Q: What does ML-r2SCAN+rVV10 give for F-43m CuI(110) on top of P2/c GdTaO4(001)?
A: The interface dipole (ID) is 0.32 eV.

Task: estimate the ML-r2SCAN+rVV10 result for F-43m GaAs(111)A on top of R-3m Bi2Se3(0001).
Answer: interface dipole (ID) -0.14 eV

Q: What does ML-r2SCAN+rVV10 give for Fm-3m Al(111) on I-42d AgAlSe2(101)?
A: The interface dipole (ID) is -0.55 eV.

Q: What does ML-r2SCAN+rVV10 give for F-43m ZnS(100) on top of F-43m BeSe(110)?
A: The interface dipole (ID) is -0.10 eV.

Q: What does ML-r2SCAN+rVV10 give for Fm-3m Na2O(111) on top of R-3m CdCN2(11-20)?
A: The interface dipole (ID) is -1.88 eV.

Q: What does ML-r2SCAN+rVV10 give for P63/mmc Ti2AlN(0001) on top of P63/mmc MoTe2(0001)?
A: The interface dipole (ID) is 0.57 eV.

Q: What does ML-r2SCAN+rVV10 give for Ia-3d Y3Al5O12(110) on top of Cmcm InPO4(010)?
A: The interface dipole (ID) is -2.35 eV.

Task: estimate the ML-r2SCAN+rVV10 result for Fm-3m HoAs(100) on P-62m SrP(10-10).
Answer: interface dipole (ID) 1.17 eV

Q: What does ML-r2SCAN+rVV10 give for P-3m1 HfS2(0001) on top of Pnma Sb2Se3(100)?
A: The interface dipole (ID) is 0.18 eV.

Task: estimate the ML-r2SCAN+rVV10 result for P63/mmc CuS(0001) on top of P63/mmc InSe(0001).
Answer: interface dipole (ID) -0.46 eV

Task: estimate the ML-r2SCAN+rVV10 result for R-3m CaCN2(01-12) on Fm-3m Ba2MgWO6(100).
Answer: interface dipole (ID) 0.05 eV

Q: What does ML-r2SCAN+rVV10 give for R-3m RbSmSe2(10-11) on top of R-3m Bi2Se3(0001)?
A: The interface dipole (ID) is -0.96 eV.

Q: What does ML-r2SCAN+rVV10 give for F-43m VFeSb(110) on Fm-3m CaS(100)?
A: The interface dipole (ID) is 1.65 eV.

Task: estimate the ML-r2SCAN+rVV10 result for R-3m CuAlO2(11-20) on top of Fm-3m CdO(100), lattice match 2.
Answer: interface dipole (ID) 0.89 eV

Q: What does ML-r2SCAN+rVV10 give for I-42d CuInSe2(101) on top of Fm-3m HfO2(110)?
A: The interface dipole (ID) is 1.60 eV.

Task: estimate the ML-r2SCAN+rVV10 result for P63/mmc C(0001) on P63/mmc K3Bi(10-10).
Answer: interface dipole (ID) 1.70 eV